Estimated by a model fitted to DFT

the MgSiAs₂(101)/cubic CuI(110) interface was studied in ML-r2SCAN+rVV10, where its work of separation equals 0.5 J/m^2.

Pm-3m Ba3SnO(110) on Pm-3m HoMg(100) was studied in ML-r2SCAN+rVV10, where its work of separation equals 1 J/m^2.